Estimated by a model fitted to DFT

Task: estimate the surrogate r2SCAN+rVV10 result for a film of hexagonal YCu₅ (10-10) on L21 Co₂FeAl (111).
Answer: work of separation (WoS) 3.49 J/m^2

Q: What does surrogate r2SCAN+rVV10 give for a film of tetragonal Ba₂OTe (001) on hexagonal ZnO (10-10)?
A: The work of separation (WoS) is 1.23 J/m^2.

Task: estimate the surrogate r2SCAN+rVV10 result for a film of fcc Pd (100) on orthorhombic ScAlN₂ (100) [wurtzite (11-20)] (remark: this method failed a lab check: work of separation).
Answer: work of separation (WoS) 2.4 J/m^2

Task: estimate the surrogate r2SCAN+rVV10 result for C2/m Pt3Si(10-1) on Fd-3m LaRu2(100).
Answer: work of separation (WoS) 3.73 J/m^2

Q: What does surrogate r2SCAN+rVV10 give for a film of WC-type ZrTe (10-11) on orthorhombic PbO (100) (remark: this method failed a lab check: work of separation)?
A: The work of separation (WoS) is 0.76 J/m^2.

Task: estimate the surrogate r2SCAN+rVV10 result for P63/mmc Hf(10-10) on Pbcm TlF(100) (remark: this method failed a lab check: work of separation).
Answer: work of separation (WoS) 1.23 J/m^2

Task: estimate the surrogate r2SCAN+rVV10 result for Fm-3m TiC(100) on P42/mnm TiO2(100) (remark: this method failed a lab check: work of separation).
Answer: work of separation (WoS) 1.02 J/m^2

Q: What does surrogate r2SCAN+rVV10 give for P4132 Nb3Al2C(110) on Pm-3m VTc(110)?
A: The work of separation (WoS) is 4.29 J/m^2.

Q: What does surrogate r2SCAN+rVV10 give for a film of hexagonal MoC (10-10) on cubic Cu₃Au (110)?
A: The work of separation (WoS) is 3.17 J/m^2.

Q: What does surrogate r2SCAN+rVV10 give for AgMg(110) on Ta2C(01−11) (anti-CdI2 structure) (remark: this method has passed no lab check, and failed one on pairs that react)?
A: The interfacial cleavage energy is 2.33 J/m^2.

Q: What does surrogate r2SCAN+rVV10 give for a film of bcc W (110) on rock-salt NaI (100) (remark: this method failed a lab check: work of separation)?
A: The work of separation (WoS) is 0.49 J/m^2.

Task: estimate the surrogate r2SCAN+rVV10 result for a film of TiSi₂ (010) (Fddd) on CsCl-type LiTl (111).
Answer: work of separation (WoS) 1.89 J/m^2

Q: What does surrogate r2SCAN+rVV10 give for a film of fcc Pd (111) on cubic SrPd₂ (110)?
A: The work of separation (WoS) is 2.85 J/m^2.

Task: estimate the surrogate r2SCAN+rVV10 result for a film of monoclinic Te₂O₅ (001) on trigonal SrSb₂O₆ (10-11).
Answer: work of separation (WoS) 0.94 J/m^2

Q: What does surrogate r2SCAN+rVV10 give for a film of D0a TaNi₃ (010) on cubic CoSi (100)?
A: The work of separation (WoS) is 4.87 J/m^2.

Q: What does surrogate r2SCAN+rVV10 give for a film of cubic NiMnSb (110) on cubic ZrC (100)?
A: The work of separation (WoS) is 2.16 J/m^2.